Properties predicted by machine learning for possibly hypothetical materials.

1. P-6m2 WC(10-10) on P63/mmc GaSe(0001): ML-r2SCAN+rVV10 with HSE06 band edges (remark: this method failed a lab check) n-type barrier height 1.58 eV